Estimates for ideal, clean interfaces

cubic Rb2Se (110)/monoclinic LaTaO4 (100) interface | estimated r2SCAN+rVV10 | ideal work of separation 0.9 J m-2
Cu (001)–HfN (001) interface | estimated r2SCAN+rVV10 (remark: this method has passed no lab check, and failed one on pairs that react) | ideal work of separation 2.7 J m-2
Al (111)–Ta2O5 (110) interface | estimated r2SCAN+rVV10 (remark: this method failed a lab check: a work of adhesion's change between two substrates) | ideal work of separation 1.2 J m-2
Ta (110)–NbC (110) interface | estimated r2SCAN+rVV10 (remark: this method has passed no lab check, and failed one on pairs that react) | ideal work of separation 5.2 J m-2
Pm-3m ErMg(111) on P-3m1 Rb2PtC2(11-20) | estimated r2SCAN+rVV10 (remark: this method failed a lab check: work of separation) | ideal work of separation 1.5 J m-2
cubic ZrIr3 (111)/cubic SrPd2 (111) interface | estimated r2SCAN+rVV10 | ideal work of separation 3.1 J m-2
rock-salt PaAs (100)/CrB-type TaB (010) interface | estimated r2SCAN+rVV10 | ideal work of separation 3.4 J m-2
I-43d Bi4Si3O12(100) on P63mc CdSe(11-20) | estimated r2SCAN+rVV10 | ideal work of separation 0.4 J m-2